Machine-learning estimates, not calculations

Crystal  Space group  System  Theory  Remark  Result
cubic diamond (carbon)  -  Be$_{C}$–N$_{i}$  ML-estimated HSE06  shallow levels aren't counted  ε(+/0) − E$_{v}$ 1.46 eV
polar orthorhombic hafnia  Pca2$_{1}$, #29  La$_{Hf}$–P$_{O}$  surrogate HSE06  shallow levels aren't counted  ε(4+/2+) − E$_{v}$ 2.19 eV
α-aluminum oxide  -  N$_{O}$–Na$_{Al}$  ML-predicted HSE06  shallow levels aren't counted  ε(0/-) − E$_{v}$ 2.34 eV
gallium nitride  -  P$_{N}$–Re$_{Ga}$  surrogate HSE06  shallow levels aren't counted  ε(0/-) − E$_{v}$ 2.99 eV
anatase (titanium dioxide)  -  P$_{Ti}$–Cu$_{i}$  ML-HSE06  shallow levels aren't counted  ε(3+/2+) − E$_{v}$ 1.96 eV
monoclinic gallium(III) oxide  -  Fe$_{Ga}$–P$_{Ga}$  ML-HSE06  shallow levels aren't counted  ε(+/-) − E$_{v}$ 4.1 eV
tetragonal rutile tin dioxide  -  V$_{Sn}$–Li$_{i}$  ML-estimated HSE06  shallow levels aren't counted  ε(0/2-) − E$_{v}$ 1.68 eV
beta-silicon nitride  -  In$_{Si}$–Mn$_{Si}$  ML-estimated HSE06  shallow levels aren't counted  ε(-/2-) − E$_{v}$ 2.73 eV
4H-silicon carbide  -  complex of tellurium on the carbon site and vanadium on the silicon site  ML-estimated HSE06  shallow levels aren't counted  ε(3+/2+) − E$_{v}$ 0.27 eV
silicon  -  V$_{Si}$–C$_{i}$  ML-predicted HSE06  shallow levels aren't counted  ε(+/0) − E$_{v}$ 0.27 eV
monoclinic zirconium dioxide  P2$_{1}$/c, #14  Hf$_{Zr}$–Cr$_{i}$  estimated HSE06  shallow levels aren't counted  ε(+/0) − E$_{v}$ 3.91 eV
ordered Hf$_{0.5}$Zr$_{0.5}$O$_{2}$  Pc, #7  Sc$_{Hf}$–W$_{Hf}$, modeled as an ordered alloy  ML-HSE06  shallow levels aren't counted  ε(-/2-) − E$_{v}$ 4.85 eV
alpha-quartz silica  P3$_{2}$21, #154  Hf$_{Si}$–Li$_{Si}$  surrogate HSE06  shallow levels aren't counted  ε(0/-) − E$_{v}$ 2.1 eV
zinc-blende GaAs  F-43m  Ga on As's site next to P on Ga's site  estimated HSE06  shallow levels aren't counted  ε(0/2-) − E$_{v}$ 1.32 eV
rhombohedral LAO  -  Be$_{La}$–Y$_{La}$  ML-predicted HSE06  shallow levels aren't counted  ε(2+/+) − E$_{v}$ 0.3 eV
cubic yttria  -  As$_{O}$–Ge$_{Y}$  surrogate HSE06  shallow levels aren't counted  ε(0/2-) − E$_{v}$ 4.16 eV
IGZO  P2/m, #10  Ti$_{Zn}$–V$_{Zn}$, modeled as an ordered alloy  surrogate HSE06  shallow levels aren't counted  ε(+/0) − E$_{v}$ 0.58 eV
cubic Sc2O3  Ia-3  C on O's site next to interstitial H  ML-predicted HSE06  shallow levels aren't counted  ε(5+/3+) − E$_{v}$ 2.18 eV
MgO  Fm-3m  Ge on Mg's site next to Sn on Mg's site  estimated HSE06  shallow levels aren't counted  ε(0/2-) − E$_{v}$ 5.93 eV
CuAu-I ordered InGaAs2  P-4m2  Ge on In's site next to Sb on In's site, an ordered alloy  ML-predicted HSE06  shallow levels aren't counted  ε(3+/+) − E$_{v}$ 0.58 eV
hafnium silicate  I4$_{1}$/amd, #141  La$_{Hf}$–K$_{i}$  estimated HSE06  shallow levels aren't counted  ε(+/0) − E$_{v}$ 0.28 eV
α-quartz germania  P3$_{1}$21, #152  Mg$_{Ge}$–N$_{O}$  ML-estimated HSE06  shallow levels aren't counted  ε(2+/+) − E$_{v}$ 1.75 eV
cubic indium(III) oxide  -  Ba$_{In}$–Sb$_{In}$  estimated HSE06  shallow levels aren't counted  ε(2+/+) − E$_{v}$ 0.24 eV
aluminum nitride  -  Mo$_{Al}$–V$_{N}$  ML-estimated HSE06  shallow levels aren't counted  ε(+/0) − E$_{v}$ 3.09 eV
zinc-blende GaP  F-43m  Ta on Ga's site next to Y on Ga's site  surrogate HSE06  shallow levels aren't counted  ε(+/0) − E$_{v}$ 1.31 eV
aluminum arsenide  -  In$_{Al}$–W$_{Al}$  estimated HSE06  shallow levels aren't counted  ε(0/-) − E$_{v}$ 1.92 eV
fluorite calcium fluoride  -  Ag$_{Ca}$–K$_{i}$  ML-predicted HSE06  shallow levels aren't counted  ε(-/2-) − E$_{v}$ 9.17 eV
hexagonal lanthana  -  Ag$_{La}$–Mg$_{La}$  ML-estimated HSE06  shallow levels aren't counted  ε(0/-) − E$_{v}$ 1.02 eV
disilicon dinitride oxide  Cmc2$_{1}$, #36  Se$_{N}$–V$_{O}$  ML-HSE06  shallow levels aren't counted  ε(+/0) − E$_{v}$ 4.54 eV